| Formula | Symmetry | Method | Result |
|---|---|---|---|
| YIr2 on c-BN(001) | - | ML-r2SCAN meta-GGA | interface energy 3.43 J/m² |
| CaGdCrVO6 | #4 | ML-HSE06 hybrid DFT | predicted band gap 2.51 eV |